Task: estimate the ML-r2SCAN+rVV10 result for a-As17S71Sb12 (remark: a learned potential made the glass).
Answer: density 3.1 g/cm³

Q: What does ML-r2SCAN+rVV10 give for a-Hf0.47Ti0.33Al0.2O1.9 (remark: a learned potential made the glass)?
A: The density is 6.7 g/cm³.

Task: estimate the ML-r2SCAN+rVV10 result for amorphous Sb14Ge14S44Te28 (remark: a learned potential made the glass).
Answer: density 4.2 g/cm³

Task: estimate the ML-DFT-r2SCAN result for B32Co22Cr7Fe39 amorphous alloy (remark: a learned potential made the glass).
Answer: density 7.3 g/cm³

Q: What does ML-r2SCAN+rVV10 give for amorphous Al62Ti28Mg10 oxide (remark: a learned potential made the glass)?
A: The density is 3.4 g/cm³.

Q: What does ML-r2SCAN+rVV10 give for amorphous Mo61Sr23La16 oxide (remark: a learned potential made the glass)?
A: The density is 5.1 g/cm³.

Q: What does ML-r2SCAN+rVV10 give for a-Ag12Ge37Se6Te45 (remark: a learned potential made the glass)?
A: The density is 5.9 g/cm³.

Q: What does ML-r2SCAN+rVV10 give for a-B0.56Zr0.25Ta0.19O1.815 (remark: a learned potential made the glass)?
A: The density is 4.3 g/cm³.

Task: estimate the ML-r2SCAN+rVV10 result for a-Ge0.43In0.25Zn0.23Al0.09O1.6 (remark: a learned potential made the glass).
Answer: density 5.2 g/cm³

Task: estimate the ML-r2SCAN+rVV10 result for a-Hf0.96Ta0.04OxNy (N/(N+O) = 0.05) (remark: a learned potential made the glass).
Answer: density 9.6 g/cm³

Task: estimate the ML-r2SCAN+rVV10 result for a-Al56Se25Te19 (remark: a learned potential made the glass).
Answer: density 3.8 g/cm³

Task: estimate the ML-r2SCAN+rVV10 result for a-Hf0.54Al0.21La0.14Y0.11OxNy (N/(N+O) = 0.13) (remark: a learned potential made the glass).
Answer: density 7.5 g/cm³

Q: What does ML-r2SCAN+rVV10 give for a-Si0.42P0.4Li0.18O1.93 (remark: a learned potential made the glass)?
A: The density is 2.4 g/cm³.

Task: estimate the ML-r2SCAN+rVV10 result for amorphous Zn59B23Si18 oxynitride with 84% N (remark: a learned potential made the glass).
Answer: density 4.2 g/cm³

Q: What does ML-DFT-r2SCAN give for Al17Au21P4Ta58 amorphous alloy (remark: a learned potential made the glass)?
A: The density is 14.5 g/cm³.

Task: estimate the ML-DFT-r2SCAN result for B13Co70Ga17 amorphous alloy (remark: a learned potential made the glass).
Answer: density 8.4 g/cm³

Task: estimate the ML-r2SCAN+rVV10 result for a-Zr0.56Ta0.25Ti0.19O2.125 (remark: a learned potential made the glass).
Answer: density 6.0 g/cm³

Task: estimate the ML-r2SCAN+rVV10 result for amorphous Ge58Ga11Se31 (remark: a learned potential made the glass).
Answer: density 5.0 g/cm³

Q: What does ML-r2SCAN+rVV10 give for a-La0.58Ta0.22Al0.2O1.72 (remark: a learned potential made the glass)?
A: The density is 6.3 g/cm³.

Task: estimate the ML-r2SCAN+rVV10 result for amorphous Al81Si19 oxynitride with 50% N (remark: a learned potential made the glass).
Answer: density 3.1 g/cm³

Task: estimate the ML-DFT-r2SCAN result for Al9Ti60W31 amorphous alloy (remark: a learned potential made the glass).
Answer: density 8.8 g/cm³

Q: What does ML-r2SCAN+rVV10 give for amorphous Co90Al10 oxide (remark: a learned potential made the glass)?
A: The density is 5.4 g/cm³.

Q: What does ML-r2SCAN+rVV10 give for a-P0.69Al0.18Zr0.13O2.255 (remark: a learned potential made the glass)?
A: The density is 2.8 g/cm³.

Task: estimate the ML-r2SCAN+rVV10 result for amorphous In66Sr18Si10N6 oxide (remark: a learned potential made the glass).
Answer: density 5.9 g/cm³